Estimates, from a fitted model

For each compound: ML-estimated thermal conductivity [W/(cm K)]; ML-estimated Debye temperature [kelvin]
Ti₀.₈Ni₀.₂S₂ = 0.0232 360
Sn₂Te₂.₉₄Se₀.₀₆ = 0.0212 140
Hg0.74Cd2.26P2 (P42/nmc) = 0.0175 200
Sr₂Ge₀.₈₂Si₀.₁₈ = 0.0074 220
Zr₃InN₅ = 0.063 530
Ce₀.₉₃Gd₀.₀₇O₂ = 0.088 450
Cu₃AsTe₃ = 0.0093 170
BaCl₁.₈Br₀.₂ = 0.0113 210
CuCr₀.₆₁Sn₁.₃₉S₄ = 0.0109 290
SnCrSe3 = 0.0164 210
Cs₃BaCl₅ = 0.0064 160
PTl3O3 = 0.0090 150
Ba₂Mn₂P₂O = 0.0217 280
Sr₂RuS₄ = 0.0128 270
Sn₃AsN₂ = 0.105 260
HfNiSb = 0.110 280
SmPtSi = 0.075 260
NF₅ (#36) = 0.0144 170
Nd₂Si₂Se₇ = 0.0079 220
Lu₂Zr₂Se₇ (#227) = 0.0088 230
KLu(SO₄)₂ = 0.0236 330
Gd₂.₉₄Pb₀.₀₆Fe₅O₁₂ = 0.0427 490
Eu2Lu2Dy2Si6S21 = 0.0140 270
TiNiAs = 0.053 390
AgCu2S2 = 0.0370 230
KLiDyNbO₅ = 0.0163 410
Ho₂Zr₂O₇ = 0.0192 520
Zn₀.₉₇₂₂Mg₀.₀₀₉₈Fe₂.₀₀₆Ga₀.₀₀₄O₄ = 0.075 540
YbCd₂S₂ = 0.0220 220
La₅Cd₁₉As₁₂ = 0.0127 210
CuBiSI₂ = 0.0057 150
CsTl₃Se₂ (#12) = 0.00454 100